Estimates for ideal, clean interfaces

{"compound": "Sn(101)/MnPd(001)", "method": "ML-predicted r²SCAN+rVV10", "separation work [J/m2]": 2.71}
{"compound": "interface between Cu(111) and Sn-terminated SrSnO3(010)", "method": "ML-predicted r²SCAN+rVV10", "remark": "this method failed a lab check: a work of adhesion's change between two substrates", "ideal work of separation (W_sep) [J/m2]": 1.59}
{"compound": "ThIr5(10-10)/TaO2(110)", "method": "ML-predicted r²SCAN+rVV10", "separation work [J/m2]": 2.74}
{"compound": "InBi(102)/V6Si5(010)", "method": "ML-predicted r²SCAN+rVV10", "separation work [J/m2]": 1.57}
{"compound": "Cu(100)/YF3(111)", "method": "ML-predicted r²SCAN+rVV10", "remark": "this method failed a lab check: work of separation", "separation work [J/m2]": 0.6}
{"compound": "WSi2(101)/Os(10-11)", "method": "ML-predicted r²SCAN+rVV10", "separation work [J/m2]": 5.31}
{"compound": "Cu2HgGeS4(110)/Sr2TiO4(001)", "method": "ML-predicted r²SCAN+rVV10", "separation work [J/m2]": 0.61}
{"compound": "SrH2(100)/HfSe3(101)", "method": "ML-predicted r²SCAN+rVV10", "separation work [J/m2]": 0.81}
{"compound": "Ge(111)/RbYS2(0001)", "method": "ML-predicted r²SCAN+rVV10", "separation work [J/m2]": 0.3}
{"compound": "BaMoO4(001)/BaO(100)", "method": "ML-predicted r²SCAN+rVV10", "separation work [J/m2]": 0.64}
{"compound": "Pnma Pt2Ge3(001) on P21/c BaO2H2(001)", "method": "ML-predicted r²SCAN+rVV10", "remark": "this method failed a lab check: work of separation", "separation work [J/m2]": 0.63}
{"compound": "SrMg2Bi2(0001)/Sr3P2O8(0001)", "method": "ML-predicted r²SCAN+rVV10", "separation work [J/m2]": 0.71}
{"compound": "Pm-3m NbIr3(100) on Fd-3m YRh2(111)", "method": "ML-predicted r²SCAN+rVV10", "separation work [J/m2]": 4.53}
{"compound": "MoP(0001)/Li3P(0001)", "method": "ML-predicted r²SCAN+rVV10", "remark": "this method failed a lab check: work of separation", "separation work [J/m2]": 1.87}
{"compound": "Ru(10-10)/V3Si(110)", "method": "ML-predicted r²SCAN+rVV10", "separation work [J/m2]": 5.73}
{"compound": "NbAs(001)/TiSe(10-10)", "method": "ML-predicted r²SCAN+rVV10", "separation work [J/m2]": 3.26}